Surrogate-model predictions

{"compound": "interface between Au(001) and Ti-ended 211 MAX-type Ti₂SC(0001)", "method": "ML-r2SCAN+rVV10", "remark": "this method has passed no lab check, and failed one on pairs that react", "reversible work per unit area to separate the interface into two free surfaces [J m⁻²]": 4.39}
{"compound": "Fm-3m Ir(110) on P42/nmc Zn3P2(001)", "method": "ML-r2SCAN+rVV10", "remark": "this method failed a lab check: work of separation", "work per unit area to separate the interface into two free surfaces [J m⁻²]": 3.45}